These calculated values have been blurred a little, so none is exact

| Formula | Symmetry | Case | Theory | Remark | Result |
|---|---|---|---|---|---|
| monoclinic hafnium oxide | P21/c | W–Si defect pair (WHf–SiHf) | approximate HSE06 hybrid DFT | some electrons of Si_Hf(-2) may be the host's own | binding energy (positive if they attract) (Si_Hf(-2) + W_Hf(-1) + e⁻ → Si_Hf–W_Hf(-4)) -0.79 eV |
| quartz-type germanium dioxide | - | oxygen divacancy (VO–VO) | approximate HSE06 hybrid DFT | v_O–v_O(+4) may not be converged | binding energy (positive if they attract) (v_O(+2) + v_O(+2) → v_O–v_O(+4)) -0.25 eV |
| quartz (silica) | P3221 | H–vacancy defect pair (H_i–V_Si) | approximate HSE06 hybrid DFT | v_Si–H_i(-3) may not be converged; the host may rearrange around v_Si(-2) | binding energy (positive if they attract) (v_Si(-2) + H_i(-1) → v_Si–H_i(-3)) 6.01 eV |
| cubic BAs | F-43m | Be on B's site next to a vacancy of B | approximate HSE06 hybrid DFT | at or just beyond a band edge in HSE06 | transition level above valence band (+1/0) 0.17 eV |